Approximate values from a learned model for materials that may not exist

compound; method; remark; electron barrier from the first layer into the second [eV]
junction between In0.25Al0.6875Ga0.0625P and InxAl1−xP (x = 0.3125), strained to InP (001); ML-HSE06 + SOC; this method failed a lab check; 0.04
junction between In0.3125Ga0.6875As0.3125Sb0.6875 and In0.25Al0.3125Ga0.4375Sb, strained to GaSb (001); ML-HSE06 + SOC; this method failed a lab check; 0.65
Hg0.5625Zn0.3125Cd0.125S0.125Se0.875/In0.125Al0.875As0.125Sb0.875 on Hg0.3125Cd0.6875S(110); ML-HSE06 + SOC; this method failed a lab check; 1.19
junction between HgxZn1−xTe (x = 0.625) and CdxMg1−xTe (x = 0.9375), strained to CdTe (001); ML-HSE06 + SOC; this method failed a lab check; 0.68
junction between Zn0.75Mg0.25S0.4375Se0.5625 and AlAs1−xSbx (x = 0.1875), strained to Al0.5625Ga0.4375As (001); ML-HSE06 + SOC; this method failed a lab check; 0.04
junction between Hg0.0625Zn0.9375Se0.5Te0.5 and InP, strained to In0.3125Ga0.6875As (001); ML-HSE06 + SOC; this method failed a lab check; -0.52
junction between In0.125Ga0.875As0.125P0.875 and InxAl1−xP (x = 0.1875), strained to GaAs (001); ML-HSE06 + SOC; this method failed a lab check; -0.32
junction between GaAs1−xSbx (x = 0.8125) and InAs, strained to GaAs0.5Sb0.5 (001); ML-HSE06 + SOC; this method failed a lab check; -0.85